Estimates, from a fitted model

# ML-estimated forbidden gap [electron-volts]; ML-estimated static dielectric constant; ML-estimated average atomic volume [Å³]
SrSn0.84Al0.16O3: 4.31 19.2 12.81
Cr2CO3F2: 2.92 7.9 11.72
Bi2Se2.7O0.3: 0.44 125 27.1
Rb3TmV2O8: 3.61 10.6 17.34
hexagonal La3TlSnSe7 (P63): 1.78 18.9 27.5
ScIn2AgSe6: 1.27 16.3 25.7
CsAgZrO3: 3.39 15.2 18.73
hexagonal Si2.7Zr0.3N4 (P63/m): 4.73 10.2 11.15